* amorphous 63GeO$_2$–37HfO$_2$ (mol%): ML-r2SCAN meta-GGA (remark: a learned potential made the glass) static dielectric constant 10.3